Surrogate-model predictions for materials that may not exist:

Al0.0625Ga0.9375Sb/Al0.8125Ga0.1875Sb on InAs(001) / ML-HSE06+SOC (remark: this method failed a lab check) / valence band offset ΔEv (positive if lower in Al0.8125Ga0.1875Sb): 0.3 eV
YPd4As6 (space group C2/c) / ML-r²SCAN / ΔHf: -0.6 eV atom⁻¹
Ta6ZnP(10-10) surface (space group P-6m2) / ML-r²SCAN / surface formation energy: 2.1 J m-2
SnV6O8F6 (space group C2/m), interstitial H, in the growth that favours it most / ML-r2SCAN with HSE06 band edges (remark: further charges may be stable) / formation energy ΔEf with the Fermi level at the center of the bandgap: 0.7 eV
CaInCrSe4 (space group Imma), interstitial Au / an ML model of the study of a defect (r2SCAN+rVV10, against HSE06's band edges) (remark: further charges may be stable) / defect formation energy E_f (EF at midgap, most favorable chemical potentials): 0.6 eV
YSc2Ni4Si4 (space group Immm) / ML-r²SCAN / ΔHf: -0.9 eV atom⁻¹
SrOsO3 (space group P6/mmm) / ML-r²SCAN / incompressibility: 164 GPa
RbKTiO3 (space group Cmcm) / ML-r²SCAN / ε∞: 3.1
Y3CuPt(01-15) surface (space group R3m) / ML-r²SCAN / surface formation energy: 1.0 J m-2
AgZnGaSe3 (space group I-42d) / ML-HSE / predicted bandgap: 1.5 eV
K5V5Pt6S16 (space group P21) / ML-HSE / predicted bandgap: 1.6 eV
Ca2Ag3Pd7Au2 (space group C2) / ML-r²SCAN / incompressibility: 118 GPa